Estimates from a network trained on simulations for real and hypothetical materials (not first-principles results):

ML-r2SCAN gives Sr3(TeO4)F4(021) in Pmma an IP of 6.08 eV.
ML-r2SCAN+rVV10 gives CsBe2InF8(20-3) in C2/m an IP of 8.85 eV.